Ag2MnSnS4 (space group I-42m, tetragonal) was studied in ML-r2SCANh, where its formation energy equals -0.58 eV per atom. Within ML-DFT-r2SCAN, Co3Be2P2 (space group R3m, rhombohedral) is found to have a formation energy of -0.37 eV per atom. Within ML-DFT-r2SCAN, NaYSn6 (space group Fm-3m, cubic) is found to have a formation energy of -0.22 eV per atom. VCo4Ga3 (space group P4/mmm, tetragonal) was studied in ML-DFT-r2SCAN, where its formation energy equals -0.22 eV per atom.